Estimates from a network trained on simulations for real and hypothetical materials (not simulated directly)

ML-r2SCAN meta-GGA predicts that Mg1 Sb2 Sc2 [P4/mbm] has a modulus of rigidity of 41 GPa.
ML-r2SCAN meta-GGA gives Sr2MnAlTe5 [Cmc21] a modulus of rigidity of 13 GPa.
ML-r2SCAN meta-GGA predicts that Ca3 In2 Sn3 [Immm] has a modulus of rigidity of 21 GPa.
ML-r2SCAN meta-GGA gives AlTi4Si2N8 [R3m] a modulus of rigidity of 89 GPa.